{"formula": "AuMg2Ir", "sg": "Cmcm", "xc": "ML-DFT-r2SCAN", "minimum unscreened plasma energy over polarizations [eV]": 3.70}
{"formula": "Ti4Hf2Ga3C3", "sg": "C2/c", "xc": "ML-DFT-r2SCAN", "density of states at the Fermi level [per eV per atom]": 0.311}